Q: What does ML-HSE06 give for Zr24GeO47 (P1, triclinic)?
A: The electronic dielectric constant is 4.86.